At the ML-r2SCAN with HSE06's shift level, amorphous La51K26Y13Si10 oxide (remark: a learned potential made the glass; this method failed a lab check) shows an estimated Tauc optical gap of 4.85 eV.
According to ML-r2SCAN with HSE06's shift, amorphous (B2O3)0.339(Ta2O5)0.274(SiO2)0.387 (remark: a learned potential made the glass; this method failed a lab check) has an estimated Tauc optical gap of 5.17 eV.
At the ML-r2SCAN with HSE06's shift level, amorphous Sn90Ge6Te4 (at.%) (remark: a learned potential made the glass; this method failed a lab check) shows an estimated Tauc optical gap of 0.31 eV.
According to ML-r2SCAN with HSE06's shift, amorphous (CaO)0.57(ZnO)0.35(SiO2)0.08 (remark: a learned potential made the glass; this method failed a lab check) has an estimated Tauc optical gap of 3.62 eV.
At the ML-r2SCAN with HSE06's shift level, amorphous (GeO2)0.707(TiO2)0.207(La2O3)0.087 (remark: a learned potential made the glass; this method failed a lab check) shows an estimated Tauc optical gap of 4.63 eV.
According to ML-r2SCAN with HSE06's shift, amorphous In59As20Te21 (remark: a learned potential made the glass; this method failed a lab check) has an estimated Tauc optical gap of 0.32 eV.
According to ML-r2SCAN with HSE06's shift, amorphous (Ta2O5)0.61(Nb2O5)0.26(Sc2O3)0.13 (remark: a learned potential made the glass; this method failed a lab check) has an estimated Tauc optical gap of 4.44 eV.
At the ML-r2SCAN with HSE06's shift level, amorphous (Ga2O3)0.488(SnO2)0.374(Ta2O5)0.138 (remark: a learned potential made the glass; this method failed a lab check) shows an estimated Tauc optical gap of 3.70 eV.